Read every value below as a machine-learned estimate of what the stated method would give, not as a calculation or measurement. Some random noise has been added.

What does estimated r²SCAN give for the interfacial work of separation (both surfaces relaxed, impurity retained by the one that binds it more strongly) of a film of Ag (111) on molybdenum disilicide-structured MoSi₂ (001) with S at 0.92 monolayer coverage at the interface (remark: not checked against measurements)? about 0.49 J/m².
Estimated r²SCAN relaxed work of adhesion for Ru (0001) on HfO₂ (001) (baddeleyite type) with an amount of H equivalent to 1/2 ML where the two meet (remark: not checked against measurements): about 0.8 J/m².
Evaluating the work of separation (relaxed separated slabs minus the joined interface, per unit area, with the impurity on its preferred side) for the Cu (001)/wurtzite-structured ZnO (101̄0) interface with Cl at a coverage of 0.44 ML (remark: not checked against measurements) with estimated r²SCAN gives 0.05 J/m².
We consider Pt (001) on In₂O₃ (0001) (corundum type) with an amount of S equivalent to 0.95 ML where the two meet (remark: this method failed a lab check: a work of adhesion's change between two substrates), for which the estimated r2SCAN+rVV10 film-substrate work of separation (including relaxation, with the impurity remaining on the surface where it is more stable) is 0.6 J/m².
The table lists the estimated r2SCAN+rVV10 relaxed work of separation (impurity left on the energetically preferred surface) for the Cr (110)/VSi-terminated A15-structured V₃Si (001) boundary decorated with a sheet density of 6.1e14 P atoms per cm² (remark: this method has passed no lab check, and failed one on pairs that react) as about 3.4 J/m².
In the estimated r2SCAN+rVV10 description of the NiAl (110)/W5Si3-structured Mo₅Si₃ (101) interface with 1/2 ML of S (remark: this method has passed no lab check, and failed one on pairs that react), the work of separation (relaxed, with the impurity staying on whichever surface gives the lower energy) is 1.42 J/m².
Entry for Cu (111) on C40-structured TaSi₂ (0001) with an amount of O equivalent to 0.46 ML trapped beneath the film (remark: not checked against measurements): estimated r²SCAN film-substrate work of separation (including relaxation, with the impurity remaining on the surface where it is more stable) = 0.9 J/m².
Here the work of separation after relaxation for A-type sesquioxide-structured La₂O₃ (0001) covered first with an amount of B equivalent to 0.40 ML and then with Rh (001) (remark: not checked against measurements) is given by estimated r²SCAN as 1.4 J/m².
With the estimated r2SCAN+rVV10 functional, the work of adhesion (energy per area to part the interface into relaxed surfaces, leaving the impurity where the energy is lower) for the Pt₃Sn (111)/S-terminated 211 MAX-structured Ti₂SC (0001) boundary decorated with N at a dose of 6.1e14 cm^-2 (remark: this method has passed no lab check, and failed one on pairs that react) works out to 0.53 J/m².
System: an interface holding O at a coverage of 1 ML between Ta (110) and Mn5Si3-structured Ti₅Si₃ (101̄0) (remark: not checked against measurements); functional: estimated r²SCAN; relaxed separation energy per unit area: about 1.9 J/m².
The estimated r2SCAN+rVV10 number for the work of separation of the interface between In (101) and VSi-terminated A15-structured V₃Si (001) containing 0.42 ML of Zr (remark: this method has passed no lab check, and failed one on pairs that react) is 2.44 J/m².
The estimated r²SCAN film-substrate work of separation (including relaxation, with the impurity remaining on the surface where it is more stable) for Bi (0001) bonded to A-type sesquioxide-structured La₂O₃ (0001) with 11.6 F atoms per square nanometre in between (remark: not checked against measurements) is 1.41 J/m².
